Calculated results with some random noise added

4H-SiC (space group P63mc), P on Si's site next to a vacancy of C / approximate HSE06 / binding energy (positive if they attract) (P_Si(+1) + v_C(+1) → P_Si–v_C(+2)): -0.09 eV
monoclinic zirconium dioxide, nitrogen-magnesium pair (N_O–Mg_Zr) / approximate HSE06 (remark: the host may rearrange around N_O(+3)) / binding energy (positive if they attract) (Mg_Zr(-2) + N_O(+3) → Mg_Zr–N_O(+1)): 2.41 eV
beta-silicon nitride, silicon-hafnium pair (Si_N–Hf_Si) / approximate HSE06 / binding energy (positive if they attract) (Hf_Si(-1) + Si_N(-1) → Hf_Si–Si_N(-2)): -0.07 eV
low quartz (silica), zirconium-sulfur pair (Zr_Si–S_O) / approximate HSE06 / binding energy (positive if they attract) (Fermi level at mid-gap): 0.32 eV
HfO2 (space group Pca21), Si on Hf's site next to interstitial O / approximate HSE06 / binding energy (positive if they attract) (Si_Hf(0) + O_i(-2) → Si_Hf–O_i(-2)): 0.86 eV
HZO (space group #7), tantalum-fluorine pair (Ta_Hf–F_O), atomically ordered alloy / approximate HSE06 (remark: F_O–Ta_Hf(-6) may not be converged; some electrons of F_O–Ta_Hf(-6) may be the host's own; Ta_Hf(-5) may not be converged) / binding energy (positive if they attract) (F_O(-1) + Ta_Hf(-5) → F_O–Ta_Hf(-6)): 0.39 eV
wurtzite gallium nitride, fluorine-zinc pair (F_i–Zn_Ga) / approximate HSE06 (remark: Zn_Ga–F_i can rearrange into a lower defect; F_i can rearrange into a lower defect) / binding energy (positive if they attract) (between neutral defects): 0.83 eV
tetragonal tin monoxide, hydrogen-yttrium pair (H_i–Y_Sn) / approximate HSE06 / binding energy (positive if they attract) (Y_Sn(+1) + H_i(+1) + 2 e⁻ → Y_Sn–H_i(0)): 1.52 eV
diamond cubic silicon, chromium-germanium pair (Cr_i–Ge_Si) / approximate HSE06 / binding energy (positive if they attract) (Ge_Si(0) + Cr_i(+1) → Ge_Si–Cr_i(+1)): 0.12 eV
wurtzite AlN (space group P63mc), B on Al's site next to Hf on Al's site / approximate HSE06 / binding energy (positive if they attract) (between neutral defects): 0.44 eV
beta-gallium(III) oxide, chlorine-calcium pair (Cl_O–Ca_Ga) / approximate HSE06 / binding energy (positive if they attract) (Ca_Ga(0) + Cl_O(+1) → Ca_Ga–Cl_O(+1)): -0.01 eV
2H-tungsten diselenide (space group #194), nitrogen-nitrogen pair (N_Se–N_Se) / approximate HSE06 / binding energy (positive if they attract) (N_Se(0) + N_Se(0) → N_Se–N_Se(0)): 0.66 eV